At the ML-r²SCAN level, Co5RhGe6 (#71) shows an enthalpy of formation of -0.1 eV/atom.
According to ML-r²SCAN, Mg10Si9Ni3Te2 (#160) has a ħω_p of 3.3 eV.
According to ML-r²SCAN, LaSc4Ni8Pt2Au (#47) has an enthalpy of formation of -0.6 eV/atom.
According to ML-r²SCAN+rVV10, the (001) surface plane of Y4InTe2 (#63) has an E_surf of 1.0 J/m^2.
At the ML-r²SCAN+rVV10 level, Zr3Ga6H5C2N2Cl19 (#2) shows an enthalpy of formation of -1.4 eV/atom.
At the ML-r²SCAN level, AlW2O6 (#136) shows a predicted bandgap energy of 0.1 eV.
At the ML-r²SCAN level, ZrAu6In (#12) shows a bulk resistivity at room temperature of 30 μΩ cm.
At the ML-r²SCAN level, the In_Mg–Mg_In double antisite in LaMg3InAs4 (#111) (charge: 0) shows a formation energy of a pair of neighbouring anti-site defects of 0.2 eV.